Estimates for ideal, clean interfaces

Compound; Method; Work per unit area to separate the interface into two free surfaces [J m-2]
P63/mmc Ta4AlC3 (0001) on Pm-3m YbHg (100); ML-predicted r2SCAN+rVV10; 2.9